| crystal | space group | theory | electron effective mass including polaronic renormalisation [m0] |
|---|---|---|---|
| CdNb<sub>2</sub>O<sub>6</sub> | C2/m, #12 | ML-DFT (r2SCAN) | 3.30 |
| KLiS | P4/nmm | ML-r2SCAN+rVV10 and r2SCAN | 0.52 |